# Output of a DFT surrogate for materials that may not exist (not calculations)

We ran ML-r²SCAN+rVV10 on orthorhombic SSbY₃ (space group #63) and found that its elastic modulus c33 is 151 GPa.
We ran ML-r²SCAN+rVV10 on C10H12CuN8Se2 (space group P21/c) and found that its elastic modulus c33 is 24 GPa.
We ran ML-r2SCAN on orthorhombic AuCu₅Pd₆ (space group #65) and found that its elastic modulus c33 is 195 GPa.
When monoclinic CoLa₂Sc₈ (space group #12) is calculated with ML-r2SCAN, the elastic modulus c33 is 79 GPa.
When monoclinic Al₃Cu₇La₂ (space group #10) is calculated with ML-r2SCAN, the elastic modulus c33 is 173 GPa.
We ran ML-r2SCAN on tetragonal Au₄CuSr₅ (space group #123) and found that its elastic modulus c33 is 66 GPa.
When tetragonal Au₂PSiSr (space group #107) is calculated with ML-r2SCAN, the elastic modulus c33 is 157 GPa.
When Mn3RuSb4 (space group P-3m1) is calculated with ML-r2SCAN, the elastic modulus c33 is 126 GPa.